Within ML-r2SCAN+D3, amorphous Ge25Sb5As7S39Se24 (remark: a learned potential made the glass) is found to have a predicted gap without tail states of 1.98 eV.
Within ML-HSE06, Sb$_{11}$Te$_{9}$S$_{80}$ glass (remark: a learned potential made the glass) is found to have a predicted gap without tail states of 2.13 eV.
Within ML-r2SCAN, amorphous Mg39Al31Ta25As5 oxide (remark: a learned potential made the glass) is found to have a predicted gap with tail states of 3.94 eV.
Within ML-HSE06, As$_{84}$Sb$_{16}$ glass (remark: a learned potential made the glass) is found to have a predicted gap without tail states of 1.51 eV.